Within ML-r2SCAN, CaInPdPt (F-43m) is found to have an imaginary part of the interband dielectric function at 3 eV of 5.98.

BaNi2Sb9 (P6/mmm) was studied in ML-r2SCAN, where its imaginary part of the interband dielectric function at 3 eV equals 15.8.

Ba4Pt3Ir (P-31c) was studied in ML-r2SCAN, where its imaginary part of the interband dielectric function at 3 eV equals 11.9.

Ta3Ti8NiIr20 (P2/c) was studied in ML-r2SCAN, where its imaginary part of the interband dielectric function at 3 eV equals 31.9.

Within ML-r2SCAN, ScNiAl5 (P4/mmm) is found to have an imaginary part of the interband dielectric function at 3 eV of 19.3.

MgRu2B2 (P4/mbm) was studied in ML-r2SCAN, where its imaginary part of the interband dielectric function at 3 eV equals 12.8.

La2IrNi3Si4 (P-4m2) was studied in ML-r2SCAN, where its imaginary part of the interband dielectric function at 3 eV equals 11.3.

Within ML-r2SCAN, Hf2Ni5OsRh13 (Cm) is found to have an imaginary part of the interband dielectric function at 3 eV of 18.0.

Hg2Sn2Sb3P (P-3m1) was studied in ML-r²SCAN+rVV10, where its imaginary part of the interband dielectric function at 3 eV equals 17.4.

AlCuY2 (P4/mmm) was studied in ML-r2SCAN, where its imaginary part of the interband dielectric function at 3 eV equals 12.6.

NdNP2 (Pnnm) was studied in ML-r2SCAN, where its imaginary part of the interband dielectric function at 3 eV equals 9.1.

Sr2MnIr3Ge4 (P-4m2) was studied in ML-r2SCAN, where its imaginary part of the interband dielectric function at 3 eV equals 8.6.

Rb5TeZrO2 (C2/m) was studied in ML-r²SCAN+rVV10, where its imaginary part of the interband dielectric function at 3 eV equals 0.92.

Cr2Pt8P (P4/mmm) was studied in ML-r2SCAN, where its imaginary part of the interband dielectric function at 3 eV equals 17.6.

CaZr2Al4Ag17Sn6 (Cmmm) was studied in ML-r2SCAN, where its imaginary part of the interband dielectric function at 3 eV equals 12.4.

Within ML-r2SCAN, Mg2InGa9 (P4/mmm) is found to have an imaginary part of the interband dielectric function at 3 eV of 5.97.

Mg2Rh3Si2 (C2/m) was studied in ML-r2SCAN, where its imaginary part of the interband dielectric function at 3 eV equals 10.1.

Within ML-r2SCAN, YMg2Ge9 (P4/mmm) is found to have an imaginary part of the interband dielectric function at 3 eV of 12.5.

Within ML-r2SCAN, Ta5AlFe2 (I4/mcm) is found to have an imaginary part of the interband dielectric function at 3 eV of 17.2.

Within ML-r2SCAN, MgCu6Ga6 (Immm) is found to have an imaginary part of the interband dielectric function at 3 eV of 13.7.

CsTiSe2 (R-3m) was studied in ML-r2SCAN, where its imaginary part of the interband dielectric function at 3 eV equals 5.15.

Within ML-r2SCAN, Ir2AgPt2 (P-3m1) is found to have an imaginary part of the interband dielectric function at 3 eV of 13.8.

SrPdCaSb2 (P4/nmm) was studied in ML-r2SCAN, where its imaginary part of the interband dielectric function at 3 eV equals 10.0.

Within ML-r2SCAN, Sc2RhZn (Fm-3m) is found to have an imaginary part of the interband dielectric function at 3 eV of 10.5.

Y3Mg2In4 (Pm-3m) was studied in ML-r2SCAN, where its imaginary part of the interband dielectric function at 3 eV equals 13.8.

Sc2Ga2GeSbRh4 (Pmc21) was studied in ML-r2SCAN, where its imaginary part of the interband dielectric function at 3 eV equals 14.8.

Within ML-r2SCAN, Sr3Ag3Au2 (P-62m) is found to have an imaginary part of the interband dielectric function at 3 eV of 4.62.

Y2Au3CuP4 (P-4m2) was studied in ML-r2SCAN, where its imaginary part of the interband dielectric function at 3 eV equals 14.8.

SrMgIn3 (I-4m2) was studied in ML-r2SCAN, where its imaginary part of the interband dielectric function at 3 eV equals 16.2.

Zr3NiSn6Pd8 (Pm) was studied in ML-r2SCAN, where its imaginary part of the interband dielectric function at 3 eV equals 14.3.

RhCu2Zn (I-4m2) was studied in ML-r2SCAN, where its imaginary part of the interband dielectric function at 3 eV equals 11.7.

La8Mn32SiB7 (P6/mmm) was studied in ML-r2SCAN, where its imaginary part of the interband dielectric function at 3 eV equals 13.3.